Estimates, from a fitted model

For each compound: ML-estimated mean atomic volume [Å³]; ML-estimated formation energy [eV/atom]; ML-estimated Young's modulus [gigapascals]; ML-estimated rigidity modulus [GPa]; ML-estimated Debye characteristic temperature [K]
H₁₂NiO₁₄Rb₂Te₂ (space group P2₁/c, no. 14) | 10.80, -1.24, 41.7, 16.6, 323
Li3LuGe2O7 (space group P63/m) | 11.66, -2.53, 124, 47.8, 453
Dy₂GeO₅ | 13.87, -3.26, 140, 55, 382
B₂DyRh₃ (space group P6/mmm, no. 191) | 12.95, -0.73, 287, 111, 486
ClNNa₂O₃ | 15.54, -1.18, 29.3, 11.6, 300
CdH₆N₄O₂S₄ | 13.15, -0.19, 18.9, 7.3, 235
C₈NO₈V | 15.04, -0.78, 28.7, 10.9, 313
NbCo₁.₈Ir₀.₂ | 13.09, -0.21, 299, 107, 434
BiCdIS₂ | 26.6, -0.54, 44.2, 17.5, 173
CsH₈IMn₆N₂ | 14.29, -0.36, 54, 21.4, 298
Ag₃CMgO₇P | 12.37, -1.62, 65, 25.0, 303
Co₃H₈C₂Se₂O₁₀ | 10.17, -1.06, 51, 19.5, 350
Tb5AgTe8 (space group I-43d) | 30.2, -1.43, 62, 24.3, 192
HMnO₅STl | 13.41, -1.53, 45.7, 18.8, 269
MgPr₂Si₂ | 23.8, -0.73, 120, 50.1, 350
BiF₃SeTe | 21.1, -1.51, 36.3, 14.2, 179